ZrBaB4Sb2O12 in P3m1, #156 by ML-r2SCAN+rVV10 → formation energy per atom -2.59 eV/atom
Ba31YO31N in C2/m, O migration by the vacancy mechanism, charge: -2, path: the easiest by ML-r2SCAN on a learned potential's paths → activation energy for migration 1.15 eV